Neural-network predictions for possibly hypothetical materials (not calculations).

Formula	Symmetry	System	Method	Migration barrier [eV]
AuGe (gold germanide)	P2$_{1}$3, cubic	Ge$_{i}$ diffusion, path: the easiest	ML-r²SCAN on a learned potential's paths	0.12